Properties predicted by machine learning for real and hypothetical materials (not calculations)

Within ML-r²SCAN, WBiO4F (#14) is found to have a mean electron mass of 1.89 m_e.
FeAcKH6 (#156) was studied in ML-r²SCAN, where its mean electron mass equals 1.27 m_e.